{"compound": "bilayer CrPSe4", "method": "ML-r²SCAN+rVV10", "remark": "this method failed a lab check", "work of separation [J/m²]": 0.27}
{"compound": "BL AcAgP2Se6", "method": "ML-r²SCAN+rVV10", "remark": "this method failed a lab check", "work of separation [J/m²]": 0.26}
{"compound": "BL Bi2TeSe2", "method": "ML-r²SCAN+rVV10", "remark": "this method failed a lab check", "work of separation [J/m²]": 0.29}
{"compound": "BL K2Pt(OH)6", "method": "ML-r²SCAN+rVV10", "remark": "this method failed a lab check", "work of separation [J/m²]": 0.56}
{"compound": "BL MoO2H2", "method": "ML-r²SCAN+rVV10", "remark": "this method failed a lab check", "work of separation [J/m²]": 0.71}
{"compound": "bilayer LiNbCl6", "method": "ML-r²SCAN+rVV10", "remark": "this method failed a lab check", "work of separation [J/m²]": 0.21}
{"compound": "BL PbBi2Se4", "method": "ML-r²SCAN+rVV10", "remark": "this method failed a lab check", "work of separation [J/m²]": 0.29}
{"compound": "bilayer SnSe", "method": "ML-r²SCAN+rVV10", "remark": "this method failed a lab check", "work of separation [J/m²]": 0.49}